Rough figures, taken from calculations and perturbed at random

* HfO2 (space group Pca21), Sr on Hf's site next to a vacancy of O: approximate HSE06 (-1/0) charge transition level above the VBM 4.39 eV
* monoclinic ZrO2 (space group P21/c), C on O's site next to N on O's site: approximate HSE06 (remark: a level of C_O–N_O may be missing) binding energy of the complex (isolated defects minus complex) for (C<sub>O</sub>–N<sub>O</sub>) (q = +2) from C<sub>O</sub> (q = +3) + N<sub>O</sub> (q = -1) 2.37 eV
* 2H-WS2 (space group P63/mmc), C on S's site next to N on S's site: approximate HSE06 (remark: C_S–N_S(-2) has its parts in two layers) (-2/-1) charge transition level above the VBM 1.01 eV
* α-quartz SiO<sub>2</sub> (space group P3<sub>2</sub>21), complex of a hydrogen interstitial defect and an arsenic atom occupying a silicon lattice site (H<sub>i</sub>–As<sub>Si</sub>): approximate HSE06 binding energy of the complex (isolated defects minus complex) for (As<sub>Si</sub>–H<sub>i</sub>) (q = 0) from As<sub>Si</sub> (q = -1) + H<sub>i</sub> (q = +1) 2.68 eV
* 4H-SiC (space group P6<sub>3</sub>mc), complex of a fluorine interstitial defect and a chlorine atom occupying a carbon lattice site (F<sub>i</sub>–Cl<sub>C</sub>): approximate HSE06 binding energy of the complex (isolated defects minus complex) for (Cl<sub>C</sub>–F<sub>i</sub>) (q = -1) from Cl<sub>C</sub> (q = 0) + F<sub>i</sub> (q = -1) 1.11 eV
* ordered Hf<sub>0.5</sub>Zr<sub>0.5</sub>O<sub>2</sub> (space group Pc), complex of a gallium atom occupying a hafnium lattice site and an aluminum atom occupying a hafnium lattice site (Ga<sub>Hf</sub>–Al<sub>Hf</sub>), compositionally ordered alloy: approximate HSE06 (remark: some electrons of Al_Hf–Ga_Hf(-4) may be the host's own; Al_Hf–Ga_Hf(-4) may not be converged; some electrons of Ga_Hf(-3) may be the host's own; the host may rearrange around Ga_Hf(-3)) binding energy of the complex (isolated defects minus complex) for (Al<sub>Hf</sub>–Ga<sub>Hf</sub>) (q = -4) from Al<sub>Hf</sub> (q = -1) + Ga<sub>Hf</sub> (q = -3) 0.72 eV
* rhombohedral perovskite AlLaO<sub>3</sub>, complex of a vacant oxygen site and a nitrogen atom occupying an oxygen lattice site (Va<sub>O</sub>–N<sub>O</sub>): approximate HSE06 (+1/+2) charge transition level above the VBM 1.64 eV
* B4 ZnO, complex of a vacant oxygen site and a silver atom occupying a zinc lattice site (Va<sub>O</sub>–Ag<sub>Zn</sub>): approximate HSE06 binding energy of the complex (isolated defects minus complex) for (Ag<sub>Zn</sub>–Va<sub>O</sub>) (q = -1) from Ag<sub>Zn</sub> (q = -1) + Va<sub>O</sub> (q = 0) 1.76 eV
* corundum (Al<sub>2</sub>O<sub>3</sub>), complex of an oxygen interstitial and a germanium atom occupying an aluminum lattice site (O<sub>i</sub>–Ge<sub>Al</sub>): approximate HSE06 (remark: some electrons of Ge_Al(-3) may be the host's own) binding energy of the complex (isolated defects minus complex) for E<sub>F</sub> at the CBM -0.65 eV
* wurtzite AlN (space group P6<sub>3</sub>mc), complex of a lithium atom occupying an aluminum lattice site and a carbon atom occupying a nitrogen lattice site (Li<sub>Al</sub>–C<sub>N</sub>): approximate HSE06 (remark: C_N–Li_Al(+3) can rearrange into a lower defect; C_N–Li_Al(+2) has rearranged away from the named sites; C_N–Li_Al can rearrange into a lower defect) (+2/+3) charge transition level below the CBM 4.52 eV
* diamond-cubic C, interstitial calcium diffusion, charge state +2, unpaired electrons: 2: approximate r2SCAN (remark: In r2SCAN a form with the displaced host atom further from the guest, or the host further rearranged, lies up to 0.6 eV below the lowest compact form; If the spin changes on the way, to 0 unpaired electrons, the barrier in r2SCAN could be as low as 2.29 eV, or lower if opposite spins part; If the spin changes on the way, to 0 unpaired electrons, the barrier in HSE06 could be as low as 2.50 eV, or lower if opposite spins part) energy barrier for three-dimensional migration 2.92 eV
* wurtzite GaN (space group P63mc), Ca on Ga's site next to interstitial H: approximate HSE06 binding energy of the complex (isolated defects minus complex) for (Ca<sub>Ga</sub>–H<sub>i</sub>) (q = +1) from Ca<sub>Ga</sub> (q = 0) + H<sub>i</sub> (q = +1) 1.13 eV
* beta-Si<sub>3</sub>N<sub>4</sub>, complex of a hydrogen interstitial defect and a silicon-on-nitrogen antisite defect (H<sub>i</sub>–Si<sub>N</sub>): approximate HSE06 (0/+2) charge transition level above the VBM 2.12 eV
* h-BN (space group P6<sub>3</sub>/mmc), complex of a vacant nitrogen site and an aluminum atom occupying a boron lattice site (Va<sub>N</sub>–Al<sub>B</sub>): approximate HSE06 (remark: Al_B–v_N(-1) has rearranged away from the named sites) (-1/0) charge transition level above the VBM 4.2 eV
* β-Ga2O3 (space group C2/m), Zn on Ga's site next to a vacancy of O: approximate HSE06 (-1/+1) charge transition level above the VBM 3.09 eV
* ZnSe (space group F-43m), F migration by the interstitial mechanism, zinc-blende, charge -1: approximate HSE06 energy barrier for three-dimensional migration 1.42 eV
* ZnGaInO<sub>4</sub> (space group P2/m), complex of a nitrogen atom occupying an oxygen lattice site and a lithium atom occupying a zinc lattice site (N<sub>O</sub>–Li<sub>Zn</sub>), compositionally ordered alloy: approximate HSE06 (remark: the host may rearrange around Li_Zn–N_O(+6); Li_Zn–N_O(+6) may not be converged; Li_Zn–N_O(+4) has rearranged away from the named sites; Li_Zn–N_O(+4) may not be converged) (+4/+6) charge transition level above the VBM 0.28 eV
* bcc W, Va<sub>W</sub>-mediated Pd<sub>W</sub> diffusion: approximate r2SCAN energy barrier for three-dimensional migration 2.19 eV
* diamond cubic Si, complex of a hydrogen interstitial defect and a carbon substitutional (H<sub>i</sub>–C<sub>Si</sub>): approximate HSE06 (0/+1) charge transition level below the CBM 0.87 eV
* 2H-MoS2 (space group P63/mmc), C on S's site next to P on S's site: approximate HSE06 (remark: C_S–P_S(-2) has its parts in two layers) binding energy of the complex (isolated defects minus complex) for (C<sub>S</sub>–P<sub>S</sub>) (q = -2) from C<sub>S</sub> (q = -1) + P<sub>S</sub> (q = -1) 0.1 eV
* garnet Al<sub>5</sub>Y<sub>3</sub>O<sub>12</sub>, interstitial silicon diffusion, charge state +2: approximate r2SCAN (remark: 1 of the search's elastic bands or relaxations gave no result, which could hide a lower path; In r2SCAN a form with the displaced host atom further from the guest, or the host further rearranged, lies up to 0.4 eV below the lowest compact form) energy barrier for three-dimensional migration 1.11 eV
* rutile SnO<sub>2</sub>, interstitial copper diffusion, charge state +1: approximate HSE06 migration barrier E<sub>m</sub> in the [0 0 1] direction 0.05 eV
* zircon-type ZrSiO<sub>4</sub>, interstitial boron diffusion, charge state -1: approximate r2SCAN energy barrier for three-dimensional migration 1.12 eV
* diamond-cubic Ge, complex of a fluorine interstitial defect and a sulfur substitutional (F<sub>i</sub>–S<sub>Ge</sub>): approximate HSE06 binding energy of the complex (isolated defects minus complex) for neutral pair from neutral constituents 1 eV